Meanwhile, the ML-estimated effective mass of electrons of RbVMoO6 is 5.9 m₀. The ML-estimated effective electron mass of Ho2Te3 is close to 0.335 m₀.